Surrogate-model predictions for possibly hypothetical materials (not calculations).

ML-r2SCAN+rVV10 shifted to the HSE06 gap predicts that H11C16S4Br3N2 (Cmc21) has a direct absorption at 589 nm of 0.0 per μm. ML-r2SCAN+rVV10 shifted to the HSE06 gap gives C5H8NO4Tl (P21) a direct absorption at 589 nm of 0.0 per μm. ML-r2SCAN shifted to the HSE06 gap predicts that Fr2RbEuF6 (Fm-3m) has a direct absorption at 589 nm of 0.0 per μm. ML-r2SCAN shifted to the HSE06 gap gives CaSnF6 (P-31c) a direct absorption at 589 nm of 0.0 per μm.